# Properties predicted by machine learning for real and hypothetical materials

| compound | symmetry | case | method | result |
|---|---|---|---|---|
| HoMn4In8 | I4/mmm | neutral In vacancy, In-rich | ML-r2SCAN | formation energy E_f 0.68 eV |
| HfMo6S8 | P-1 | - | ML-r2SCAN | formation enthalpy -0.95 eV/atom |
| amorphous Si15Ge23S62 | - | - | an ML model of a learned potential | density 2.36 g cm⁻³ |
| Li2AsAuSe3S | R3m | - | ML-HSE06 | predicted band gap 1.26 eV |